In3CuRh4 (No. 123) | ML-DFT (LDA) | predicted band gap: 0.00 eV
Sc4MgFe2Cu (R-3m) | ML-DFT (r2SCAN) | predicted band gap: 0.00 eV
Ba3Ca8Ni8Ge10 (P42/mmc) | ML-DFT (r2SCAN) | predicted band gap: 0.00 eV
Au3PdSr3 (No. 12) | ML-DFT (r2SCAN) | predicted band gap: 0.00 eV
RbHo2Ag3Te5 (Cmcm) | ML-r²SCAN+rVV10 (remark: 4f levels left out) | predicted band gap: 1.23 eV
TaNa2Se3 (No. 2) | ML-DFT (r2SCAN) | predicted band gap: 0.59 eV
ZrCuBa (No. 129) | ML-DFT-PBEsol | predicted band gap: 0.00 eV
VAlCe2S6 (No. 14) | ML-r²SCAN+U | predicted band gap: 0.36 eV
ThSrLi2Se4 (No. 10) | ML-r²SCAN+rVV10 | predicted band gap: 1.96 eV
Cu2Ga15Zn10YBa4 (No. 8) | ML-DFT (r2SCAN) | predicted band gap: 0.00 eV
Au5Mg12Cu (No. 12) | ML-DFT (r2SCAN) | predicted band gap: 0.00 eV
In3Y (No. 221) | ML-DFT (r2SCAN) | predicted band gap: 0.00 eV